Ag6Bi3Sb2AsS12 [Pmn21], (110) surface, from the bulk band edges by ML-HSE06 -> ionization potential (IP) 5.79 eV
Ni₃(GaO₃)₂ [Pnnm, #58] by ML-GW (G₀W₀@r2SCAN) -> estimated energy band gap 3.17 eV
Be2Si2AsP3 [C2], Te on As's site by ML-HSE06 (remark: further charges may be stable) -> (-/0) CTL above the VBM 2.06 eV
ZnSiAs2 [I-42d] by ML-evGW0 -> estimated energy band gap 2.01 eV